Estimated by a model fitted to DFT

Compound & Method & Remark & Ideal work of separation (W$_{sep}$) [J/m2] \\
\hline
Pt$_2$Ge$_3$(100)/Au(100) & estimated r2SCAN+rVV10 & - & 2.59 \\
Ag$_3$AsSe$_3$(11$\bar{2}$0)/cubic BN(110) & estimated r2SCAN+rVV10 & - & 0.41 \\
Co$_2$Al$_9$(001)/Cu$_2$ZnGeTe$_4$(001) & estimated r2SCAN+rVV10 & this method failed a lab check: work of separation & 1.63 \\
TbTe(100)/AgAlSe$_2$(101) & estimated r2SCAN+rVV10 & this method failed a lab check: work of separation & 0.86 \\